ML-r2SCAN+rVV10 predicts that Ba<sub>2</sub>MgGa<sub>2</sub>As<sub>4</sub> [C2/m] has a phonon free energy F<sub>ph</sub>(1000 K) of -459 meV/atom.
ML-DFT (r2SCAN) gives LaIrIn2 [Cmcm] a reflectance at the dip minimum of 47.7 %.
ML-DFT (r2SCAN) gives MnCoVZn [F-43m] a reflectance (λ = 650 nm) of 55.8 %.
ML-DFT (r2SCAN) gives KCo<sub>4</sub>P<sub>3</sub> [P4/mmm] an elastic anisotropy (universal index) of 1.05.
ML-r2SCAN+U predicts that Ta2TeO6 [P42/mnm] has a m<sub>h</sub>* (ab plane) of 1.30 m₀.
ML-DFT (r2SCAN) predicts that BaPd<sub>2</sub>Pt<sub>10</sub> [Fmmm] has a ρλ product along the best axis of 9.9 ×10⁻¹⁶ Ω m².
ML-DFT (r2SCAN) gives Sr11Mg3Ga2Ag9Pd4 [C2/m] a visible light transmittance of a 10 nm film of 43.6 %.
ML-hybrid DFT (HSE06) gives CoC<sub>3</sub>NH<sub>4</sub>I [P-1] a predicted minimum direct energy gap of 2.94 eV.
ML-DFT (r2SCAN) predicts that a neutral oxygen vacancy in LiGaTiO<sub>4</sub> [P4<sub>1</sub>22] has a M<sub>tot</sub>(with vacancy) − M<sub>tot</sub>(pristine) of 0.001 μ_B.
ML-r2SCAN+U gives PuCl<sub>3</sub> [P6<sub>3</sub>/m] a magnetic polarization J of 0.608 T.
ML-DFT (r2SCAN) predicts that SbAsO<sub>3</sub> [Pnma] has an E of 48.1 GPa.
ML-r2SCAN + spin-orbit coupling gives Ca2SnSi2O7 [P21/c] an energy separation of the spin-split valence bands of 0.00 meV.